Estimates for ideal, clean interfaces

Compound & Theory & Remark & Result \\
\hline
Pm$\bar{3}$m NdCd (111)/Fm$\bar{3}$m HfN (100) interface & ML-predicted r²SCAN+rVV10 & - & interface separation energy 1.7 J m⁻² \\
Im$\bar{3}$m Mo (111)/P6$_3$/mmc Tc (0001) interface & ML-predicted r²SCAN+rVV10 & - & interface separation energy 4.69 J m⁻² \\
Pm-3m TmIn3(100) on Cmcm NbB(001) & ML-predicted r²SCAN+rVV10 & - & interface separation energy 3.02 J m⁻² \\
Pm$\bar{3}$m ScRh$_3$ (100)/P2$_1$/c ZnAs$_2$ (100) interface & ML-predicted r²SCAN+rVV10 & this method failed a lab check: work of separation & interface separation energy 2.74 J m⁻² \\
Pnma Ru2Si(100) on P63/mmc Tb(0001) & ML-predicted r²SCAN+rVV10 & - & interface separation energy 4.64 J m⁻² \\
R$\bar{3}$m Pt$_3$Te$_4$ (0001)/Fm$\bar{3}$m CaF$_2$ (111) interface & ML-predicted r²SCAN+rVV10 & this method failed a lab check: work of separation & interface separation energy 0.33 J m⁻² \\
P6$_3$/mcm Hf$_5$Ge$_3$ (10$\bar{1}$1)/Pm$\bar{3}$m YPt$_3$ (110) interface & ML-predicted r²SCAN+rVV10 & - & interface separation energy 4.76 J m⁻² \\
Fm$\bar{3}$m CaS (100)/Pnma CaSnO$_3$ (100) interface & ML-predicted r²SCAN+rVV10 & - & interface separation energy 0.95 J m⁻² \\
Im-3m V(100) on P6/mmm TiB2(0001) & ML-predicted r²SCAN+rVV10 & - & interface separation energy 6.89 J m⁻² \\
P4$_2$/mnm MoO$_2$ (101)/Cmce Ga (001) interface & ML-predicted r²SCAN+rVV10 & - & interface separation energy 1.33 J m⁻² \\
I4/mmm Gd$_2$BiO$_2$ (101)/Pbcn W$_2$C (101) interface & ML-predicted r²SCAN+rVV10 & - & interface separation energy 2.82 J m⁻² \\
I4/mmm In (101)/Fm$\bar{3}$m Cu (110) interface & ML-predicted r²SCAN+rVV10 & - & interface separation energy 2.28 J m⁻² \\
Pm$\bar{3}$m NbRh$_3$ (110)/Pnma SrSnO$_3$ (001) interface & ML-predicted r²SCAN+rVV10 & this method failed a lab check: work of separation & interface separation energy 2.84 J m⁻² \\
P2$_1$/m Nb$_2$Se$_3$ (10$\bar{1}$)/Fd$\bar{3}$m Lu$_2$Ti$_2$O$_7$ (110) interface & ML-predicted r²SCAN+rVV10 & this method failed a lab check: work of separation & interface separation energy 0.79 J m⁻² \\
Cmcm ScGe (010)/P4$_2$/mnm MgF$_2$ (110) interface & ML-predicted r²SCAN+rVV10 & this method failed a lab check: work of separation & interface separation energy 0.58 J m⁻² \\
Fm$\bar{3}$m Ir (100)/F$\bar{4}$3m InAs (110) interface & ML-predicted r²SCAN+rVV10 & this method failed a lab check: work of separation & interface separation energy 3.18 J m⁻² \\
Rh(111) on TaB(111) (CrB structure) & ML-predicted r²SCAN+rVV10 & this method has passed no lab check, and failed one on pairs that react & work of interfacial separation per unit area 5.3 J m⁻² \\
P6$_3$mc Ru$_7$B$_3$ (0001)/Pm$\bar{3}$m TiRu (100) interface & ML-predicted r²SCAN+rVV10 & - & interface separation energy 5.61 J m⁻² \\
F-43m InSb(110) on P63mc BeO(11-20) & ML-predicted r²SCAN+rVV10 & - & interface separation energy 0.26 J m⁻² \\
R-3m Bi2Te3(0001) on F-43m GaSb(111)B & ML-predicted r²SCAN+rVV10 & - & interface separation energy 0.37 J m⁻² \\
Cu3Au(111) on V-ended SrVO3(001) (cubic perovskite structure) & ML-predicted r²SCAN+rVV10 & this method has passed no lab check, and failed one on pairs that react & work of interfacial separation per unit area 1.19 J m⁻² \\
Fd$\bar{3}$m LaRu$_2$ (110)/Fm$\bar{3}$m Na$_2$Se (110) interface & ML-predicted r²SCAN+rVV10 & this method failed a lab check: work of separation & interface separation energy 1.14 J m⁻² \\
Fm$\bar{3}$m TiC (100)/F$\bar{4}$3m SiC (100) interface & ML-predicted r²SCAN+rVV10 & this method failed a lab check: work of separation & interface separation energy 3.88 J m⁻² \\
P4mm PbTiO3(100) on R-3m Sb2Te3(0001) & ML-predicted r²SCAN+rVV10 & - & interface separation energy 0.36 J m⁻² \\